Formula; Theory; Barrier height for electrons going from the substrate to the film [eV]
Cu2ZnGeSe4(101)/CaSe(100); ML-r²SCAN+rVV10 with HSE06 band edges; -1.5
MgS(100)/InTaO4(010); ML-r²SCAN+rVV10 with HSE06 band edges; 0.4